Within ML-HSE06 + spin-orbit coupling, the InₓGa₁₋ₓP (x = 0.375)/In₀.₅Al₀.₄₃₇₅Ga₀.₀₆₂₅As heterojunction, strained to GaAs (001) (remark: this method failed a lab check) is found to have a valence band step from the second layer to the first layer of -0.37 eV. Within ML-HSE06 + spin-orbit coupling, the AlₓGa₁₋ₓAs (x = 0.8125)/In₀.₅Al₀.₅As₀.₅P₀.₅ heterojunction, strained to InP (001) (remark: this method failed a lab check) is found to have a valence band step from the second layer to the first layer of 0.13 eV. Within ML-HSE06 + spin-orbit coupling, the InₓAl₁₋ₓAs (x = 0.0625)/AlAs₁₋ₓPₓ (x = 0.4375) heterojunction, strained to GaAs (110) (remark: this method failed a lab check) is found to have a valence band step from the second layer to the first layer of 0.24 eV. Within ML-HSE06 + spin-orbit coupling, the InₓAl₁₋ₓP (x = 0.1875)/InAs₁₋ₓPₓ (x = 0.9375) heterojunction, strained to GaAs (110) (remark: this method failed a lab check) is found to have a valence band step from the second layer to the first layer of -0.65 eV. the ZnO/AlₓGa₁₋ₓN (x = 0.75) heterojunction, strained to ZnO (0001) was studied in ML-HSE06 + spin-orbit coupling (remark: this method failed a lab check), where its valence band step from the second layer to the first layer equals 0.37 eV. Within ML-HSE06 + spin-orbit coupling, In0.1875Ga0.8125Sb/Hg0.375Cd0.625S0.625Se0.0625Te0.3125 on GaSb(001) (remark: this method failed a lab check) is found to have a valence band step from the second layer to the first layer of 0.98 eV. GaAs/AlAs0.1875P0.8125 on In0.25Ga0.75As(001) was studied in ML-HSE06 + spin-orbit coupling (remark: this method failed a lab check), where its valence band step from the second layer to the first layer equals 0.77 eV. Within ML-HSE06 + spin-orbit coupling, the MgSe/InP heterojunction, strained to InAs (001) (remark: this method failed a lab check) is found to have a valence band step from the second layer to the first layer of -1.33 eV. Al0.8125Ga0.1875P/Al0.1875Ga0.8125P0.875Sb0.125 on GaP(110) was studied in ML-HSE06 + spin-orbit coupling (remark: this method failed a lab check), where its valence band step from the second layer to the first layer equals -0.85 eV. the In₀.₁₈₇₅Al₀.₄₃₇₅Ga₀.₃₇₅As₀.₈₁₂₅P₀.₁₈₇₅/In₀.₁₈₇₅Ga₀.₈₁₂₅As₀.₈₁₂₅P₀.₁₈₇₅ heterojunction, strained to In₀.₅Al₀.₅As (001) was studied in ML-HSE06 + spin-orbit coupling (remark: this method failed a lab check), where its valence band step from the second layer to the first layer equals -0.24 eV. Within ML-HSE06 + spin-orbit coupling, In0.125Ga0.875N/AlN on ZnO(10−10) (remark: this method failed a lab check) is found to have a valence band step from the second layer to the first layer of 0.63 eV. Within ML-HSE06 + spin-orbit coupling, the Ge₁₋ₓSnₓ (x = 0.125)/Si₁₋ₓGeₓ (x = 0.0625) heterojunction, strained to GaAs (110) (remark: this method failed a lab check) is found to have a valence band step from the second layer to the first layer of 0.82 eV. Si0.625Ge0.375/In0.5625Ga0.4375P on GaAs(110) was studied in ML-HSE06 + spin-orbit coupling (remark: this method failed a lab check), where its valence band step from the second layer to the first layer equals 0.55 eV. Within ML-HSE06 + spin-orbit coupling, the InₓGa₁₋ₓSb (x = 0.1875)/In₀.₅₆₂₅Ga₀.₄₃₇₅As₀.₃₇₅Sb₀.₆₂₅ heterojunction, strained to GaSb (001) (remark: this method failed a lab check) is found to have a valence band step from the second layer to the first layer of 0.17 eV. the Al₀.₄₃₇₅Ga₀.₅₆₂₅P₀.₆₈₇₅Sb₀.₃₁₂₅/In₀.₃₇₅Al₀.₃₇₅Ga₀.₂₅P heterojunction, strained to GaAs (001) was studied in ML-HSE06 + spin-orbit coupling (remark: this method failed a lab check), where its valence band step from the second layer to the first layer equals 0.67 eV. CdSe/In0.25Al0.75As on GaAs(001) was studied in ML-HSE06 + spin-orbit coupling (remark: this method failed a lab check), where its valence band step from the second layer to the first layer equals -0.37 eV. Within ML-HSE06 + spin-orbit coupling, the CdS₁₋ₓSeₓ (x = 0.625)/InₓGa₁₋ₓP (x = 0.625) heterojunction, strained to GaAs (001) (remark: this method failed a lab check) is found to have a valence band step from the second layer to the first layer of -0.36 eV. the MgS/InₓAl₁₋ₓAs (x = 0.3125) heterojunction, strained to InP (001) was studied in ML-HSE06 + spin-orbit coupling (remark: this method failed a lab check), where its valence band step from the second layer to the first layer equals -2.06 eV. Within ML-HSE06 + spin-orbit coupling, the Hg₀.₃₁₂₅Mg₀.₆₈₇₅S₀.₇₅Se₀.₁₈₇₅Te₀.₀₆₂₅/AlₓGa₁₋ₓAs (x = 0.0625) heterojunction, strained to GaAs (001) (remark: this method failed a lab check) is found to have a valence band step from the second layer to the first layer of -1.13 eV. the AlₓGa₁₋ₓSb (x = 0.4375)/In₀.₈₁₂₅Al₀.₁₂₅Ga₀.₀₆₂₅As₀.₈₇₅Sb₀.₁₂₅ heterojunction, strained to InAs (001) was studied in ML-HSE06 + spin-orbit coupling (remark: this method failed a lab check), where its valence band step from the second layer to the first layer equals 0.36 eV. Within ML-HSE06 + spin-orbit coupling, the AlₓGa₁₋ₓN (x = 0.1875)/ZnO heterojunction, strained to GaN (10−10) (remark: this method failed a lab check) is found to have a valence band step from the second layer to the first layer of -0.18 eV. Within ML-HSE06 + spin-orbit coupling, Zn0.3125Cd0.6875S/In0.125Al0.875As0.125Sb0.875 on GaAs(001) (remark: this method failed a lab check) is found to have a valence band step from the second layer to the first layer of -2.12 eV. the GaSb/In₀.₁₂₅Al₀.₃₁₂₅Ga₀.₅₆₂₅As₀.₅₆₂₅Sb₀.₄₃₇₅ heterojunction, strained to In₀.₃₇₅Ga₀.₆₂₅P (110) was studied in ML-HSE06 + spin-orbit coupling (remark: this method failed a lab check), where its valence band step from the second layer to the first layer equals 0.67 eV. the AlAs₁₋ₓPₓ (x = 0.125)/AlₓGa₁₋ₓP (x = 0.75) heterojunction, strained to AlAs₀.₁₂₅P₀.₈₇₅ (110) was studied in ML-HSE06 + spin-orbit coupling (remark: this method failed a lab check), where its valence band step from the second layer to the first layer equals 0.48 eV. Within ML-HSE06 + spin-orbit coupling, the MgₓZn₁₋ₓO (x = 0.375)/AlₓGa₁₋ₓN (x = 0.5) heterojunction, strained to Mg₀.₁₈₇₅Zn₀.₈₁₂₅O (0001) (remark: this method failed a lab check) is found to have a valence band step from the second layer to the first layer of -0.04 eV. Within ML-HSE06 + spin-orbit coupling, the ZnTe/In₀.₆₈₇₅Al₀.₀₆₂₅Ga₀.₂₅As₀.₇₅Sb₀.₂₅ heterojunction, strained to GaSb (001) (remark: this method failed a lab check) is found to have a valence band step from the second layer to the first layer of -0.30 eV. Al0.0625Ga0.9375As/Ge on AlAs0.875Sb0.125(001) was studied in ML-HSE06 + spin-orbit coupling (remark: this method failed a lab check), where its valence band step from the second layer to the first layer equals -0.58 eV. Within ML-HSE06 + spin-orbit coupling, Al0.5Ga0.5Sb/In0.125Ga0.875Sb on Al0.625Ga0.375Sb(001) (remark: this method failed a lab check) is found to have a valence band step from the second layer to the first layer of -0.26 eV. Within ML-HSE06 + spin-orbit coupling, the ZnSe₁₋ₓTeₓ (x = 0.75)/MgS₀.₅Se₀.₂₅Te₀.₂₅ heterojunction, strained to InP (001) (remark: this method failed a lab check) is found to have a valence band step from the second layer to the first layer of 1.15 eV. Al0.75Ga0.25N/Mg0.0625Cd0.0625Zn0.875O on Cd0.1875Zn0.8125O(0001) was studied in ML-HSE06 + spin-orbit coupling (remark: this method failed a lab check), where its valence band step from the second layer to the first layer equals -0.23 eV. the ZnS₁₋ₓSeₓ (x = 0.8125)/MgS heterojunction, strained to Zn₀.₂₅Mg₀.₇₅S (001) was studied in ML-HSE06 + spin-orbit coupling (remark: this method failed a lab check), where its valence band step from the second layer to the first layer equals 1.61 eV. Hg0.1875Mg0.8125S/GaAs0.875Sb0.125 on Hg0.125Mg0.875S(001) was studied in ML-HSE06 + spin-orbit coupling (remark: this method failed a lab check), where its valence band step from the second layer to the first layer equals -2.05 eV.